# Predictions of a model fitted to DFT for real and hypothetical materials (not simulated directly)

When Rb2AgTaS4 (Fddd) (temperature: 300) is calculated with ML-r2SCAN, the lattice contribution to the thermal conductivity at 300 K (directional average, single isotope per element, r2SCAN + BTE) is 0.43 W/m·K. When monoclinic CsMgBe5F13 (#11) (T/K = 300) is calculated with ML-r2SCAN, the isotopically pure lattice thermal conductivity is 1.42 W/m·K. When orthorhombic Pu4Mg2V3Cd2O23 (#65) (T/K = 300) is calculated with ML-r2SCAN+U, the isotopically pure lattice thermal conductivity is 2.76 W/m·K. We ran ML-r2SCAN on orthorhombic SrTm2O4 (#63) (T/K = 300) and found that its isotopically pure lattice thermal conductivity is 9.1 W/m·K. We ran ML-r2SCAN on monoclinic KCu2VSe4 (#4) (T/K = 300) and found that its isotopically pure lattice thermal conductivity is 0.60 W/m·K. We ran ML-r2SCAN on Li6MgTe4 (P42/nmc) and found that its lattice contribution to the thermal conductivity at 300 K (directional average, single isotope per element, r2SCAN + BTE) is 2.55 W/m·K. When triclinic BaY2Ti3O10 (#2) (T/K = 300) is calculated with ML-r2SCAN, the isotopically pure lattice thermal conductivity is 2.82 W/m·K. When trigonal Tl3GdSb2O6 (#164) (T/K = 300) is calculated with ML-r2SCAN, the isotopically pure lattice thermal conductivity is 1.47 W/m·K. When monoclinic HfTaHg2Sb3PtO13 (#11) (T/K = 300) is calculated with ML-r2SCAN, the isotopically pure lattice thermal conductivity is 1.95 W/m·K. We ran ML-r2SCAN on orthorhombic PbHf2O6 (#60) and found that its lattice contribution to the thermal conductivity at 300 K (directional average, single isotope per element, r2SCAN + BTE) is 6.3 W/m·K. We ran ML-r2SCAN+rVV10 on orthorhombic Hf2Ge3PtS12 (#59) (temperature: 300) and found that its lattice contribution to the thermal conductivity at 300 K (directional average, single isotope per element, r2SCAN + BTE) is 7.2 W/m·K. When tetragonal Zn3BeO4 (#121) (T/K = 300) is calculated with ML-r2SCAN, the isotopically pure lattice thermal conductivity is 25.2 W/m·K. When tetragonal ScWO4Cl (#129) (T/K = 300) is calculated with ML-r2SCAN, the isotopically pure lattice thermal conductivity is 2.11 W/m·K. We ran ML-r2SCAN+rVV10 on orthorhombic Cs2Li4SbAs (#25) (T/K = 300) and found that its isotopically pure lattice thermal conductivity is 1.31 W/m·K. When monoclinic MgSiSe3 (#15) is calculated with ML-r2SCAN, the lattice contribution to the thermal conductivity at 300 K (directional average, single isotope per element, r2SCAN + BTE) is 2.75 W/m·K. We ran ML-r2SCAN+U+rVV10 on monoclinic Sr4MnSnNCl9 (#12) (T/K = 300) and found that its isotopically pure lattice thermal conductivity is 0.70 W/m·K. We ran ML-r2SCAN on Mg2GeSiN4 (I-4) (temperature: 300) and found that its lattice contribution to the thermal conductivity at 300 K (directional average, single isotope per element, r2SCAN + BTE) is 69 W/m·K. When orthorhombic BaFe2OS2 (#59) (T/K = 300) is calculated with ML-r2SCAN, the isotopically pure lattice thermal conductivity is 4.0 W/m·K. We ran ML-r2SCAN on Sr3Ta2Te3O15 (P21/c) (at 300 K) and found that its isotopically pure lattice thermal conductivity is 1.55 W/m·K. When tetragonal KCaWReO8 (#88) (T/K = 300) is calculated with ML-r2SCAN, the isotopically pure lattice thermal conductivity is 1.05 W/m·K. When NaTiO(PO4) (P21/c) (temperature: 300) is calculated with ML-r2SCAN, the lattice contribution to the thermal conductivity at 300 K (directional average, single isotope per element, r2SCAN + BTE) is 2.88 W/m·K. We ran ML-r2SCAN+rVV10 on Ga5As3S3 (Cm) (temperature: 300) and found that its lattice contribution to the thermal conductivity at 300 K (directional average, single isotope per element, r2SCAN + BTE) is 14.3 W/m·K. When hexagonal YInMoSeS4 (#187) is calculated with ML-r2SCAN, the lattice contribution to the thermal conductivity at 300 K (directional average, single isotope per element, r2SCAN + BTE) is 11.0 W/m·K. When tetragonal CoF3 (cobalt trifluoride) (#127) (T/K = 300) is calculated with ML-r2SCAN+U+rVV10, the isotopically pure lattice thermal conductivity is 6.6 W/m·K.